Estimates, from a fitted model

For each compound: ML-estimated band gap [eV]; ML-estimated Debye temperature [kelvin]; ML-estimated thermal conductivity k [W/(cm K)]; ML-estimated bulk modulus [GPa]
Zn1.1Ga1.3Dy0.5Ge0.1O4 (Fd-3m, no. 227) is 4.23, 497, 0.0420, 180
Ca4LuO(BiO3)3 is 3.30, 306, 0.0135, 65
Co1.98Cu0.02O3 (C2/m, no. 12) is 1.39, 556, 0.116, 207
LaAl2O4F is 6.49, 546, 0.0441, 138
Cr2.96V0.04O5 is 2.11, 681, 0.116, 211
OC2(MoF)2 is 1.46, 336, 0.060, 70
Li2Ag2OF2 is 3.02, 266, 0.0168, 65
EuRhCl is 1.31, 210, 0.0346, 62